# Properties predicted by machine learning for known or invented materials (not first-principles results)

## Ni$_{3}$P$_{3}$O$_{14}$ [P4$_{1}$22, No. 91]
ML-r2SCAN+U results
shear modulus G: 43.2 GPa

## In6Si3MoIr3 [Imm2]
ML-r2SCAN results
shear modulus G: 50 GPa

## HfCu$_{4}$H$_{28}$C$_{3}$N$_{36}$ [P$\bar{1}$, No. 2]
ML-r2SCAN+rVV10 results
shear modulus G: 7.9 GPa

## NiCrF [Pmmn, No. 59]
ML-r2SCAN results
shear modulus G: 41.4 GPa